## BeTe(001) covered by ZrCr₂
ML-r²SCAN results
interface energy E_int: 0.4 J m⁻²

## β-Ga₂O₃(2̄01) covered by VNi₃
ML-r²SCAN results
interface energy E_int: 0.9 J m⁻²

## Pt2Sn3 on SiGe(110)
ML-r²SCAN results
interface energy E_int: 0.6 J m⁻²

## N-terminated diamond(100) covered by Zr₂Ga
ML-r²SCAN results
interface energy E_int: 1.4 J m⁻²

## Sc2Pt on ZnO(10-10)
ML-r²SCAN results
interface energy E_int: -4.7 J m⁻²

## Ge(111) covered by TaNi₂
ML-r²SCAN results
interface energy E_int: 0.7 J m⁻²

## 3C-SiC(100) covered by Ti₂AlC
ML-r²SCAN results
interface energy E_int: 0.4 J m⁻²

## Hf2Au on ZnSe(001)
ML-r²SCAN results
interface energy E_int: 0.2 J m⁻²

## c-BN(110) covered by ScH₂
ML-r²SCAN results
interface energy E_int: 2.5 J m⁻²

## Si(111) covered by Fe₃Si, with As segregated at the interface
ML-r²SCAN results
interface energy E_int: 1.5 J m⁻²

## α-FeSi2 on Ge(001)
ML-r²SCAN results
interface energy E_int: 1.7 J m⁻²

## Si(100) covered by CuS₂, with Ga segregated at the interface
ML-r²SCAN results
interface energy E_int: -0.2 J m⁻²

## MgRh on Cd2SeTe(110)
ML-r²SCAN results
interface energy E_int: 0.1 J m⁻²

## CdS(101̄0) covered by Pt₃Ga
ML-r²SCAN results
interface energy E_int: 0.9 J m⁻²

## ZnS(110) covered by AuGa₂
ML-r²SCAN results
interface energy E_int: 0.7 J m⁻²

## 3C-SiC(100) covered by Ni
ML-r²SCAN results
interface energy E_int: 1.3 J m⁻²